Output of a DFT surrogate for real and hypothetical materials

When Ca5P3F (P63/mcm) is calculated with ML-r²SCAN+U, the incompressibility is 57 GPa. When Be2PbGeAs4 (I-4, tetragonal) is calculated with ML-DD-RSH-CAM with spin-orbit coupling, the estimated energy band gap is 0.53 eV. When AuCrSnS3 (Cmcm) (temperature: 300) is calculated with ML-r²SCAN+rVV10, the mean κ_lat at 300 K with no phonon–isotope scattering (r2SCAN phonon BTE) is 3.3 W/m-K. When NbFeTe2 (2L) is calculated with ML-r²SCAN+rVV10 (remark: this method failed a lab check), the interfacial work of separation is 0.356 J/m^2. When Hg0.375Zn0.625S0.625Se0.375/In0.6875Ga0.3125As0.375P0.625 on Zn0.125Cd0.875Se(001) is calculated with ML-HSE06+SOC (remark: this method failed a lab check), the valence band step from In0.6875Ga0.3125As0.375P0.625 to Hg0.375Zn0.625S0.625Se0.375 is -0.42 eV. We ran an ML model of a dielectric-dependent hybrid+SOC on LaScO3/BaSnO3 on Ba0.5Ca0.5HfO3(001) (remark: this method failed a lab check) and found that its conduction band step from LaScO3 to BaSnO3 is -3.47 eV. When Fm-3m Al(100) on P63/mmc Ru(10-11), fit 4 is calculated with ML-r²SCAN+rVV10 (remark: this method failed a lab check), the separation work is 5.05 J/m^2. We ran ML-r2SCAN on the (013) surface of SrPd2Sb2 (P21/m) and found that its E_vac − EF is 3.96 eV. When AgPtO2F (P21/m) is calculated with ML-r²SCAN+rVV10, the hole mass is 2.76 m_0. We ran ML-r²SCAN+rVV10 on the La5Ta3Se2S11 (101) surface (C2/m, monoclinic) and found that its E_vac − EF is 4.15 eV. When In0.25Ga0.75As0.625P0.375/AlAsSb (6.25% Sb) on InP(110) is calculated with ML-HSE06+SOC (remark: this method failed a lab check), the conduction band step from In0.25Ga0.75As0.625P0.375 to AlAs0.9375Sb0.0625 is 0.67 eV. We ran ML-r²SCAN+D4 on AlTe2I (I212121, orthorhombic) and found that its static dielectric constant is 10.2. When AlAsSb (25% Sb)/Zn0.4375Cd0.5625S0.6875Te0.3125 on InP(001) is calculated with ML-HSE06+SOC (remark: this method failed a lab check), the valence band step from Zn0.4375Cd0.5625S0.6875Te0.3125 to AlAs0.75Sb0.25 is 0.52 eV. When the Sr4NiO6 (01-12) surface (R-3c, rhombohedral) (from the bulk band edges) is calculated with ML-r²SCAN+U, the ionisation energy is 2.39 eV. When the monoclinic MgV2O6(001)/orthorhombic AlGaN2(010) [wurtzite (10-10)] interface is calculated with ML-r²SCAN+rVV10 with HSE06 band edges, the valence band step from AlGaN2 to MgV2O6 is -1.55 eV. We ran ML-r²SCAN+rVV10 on amorphous Ga19Ge21Te46Se14 (remark: a learned potential made the glass) and found that its E is 26.6 GPa.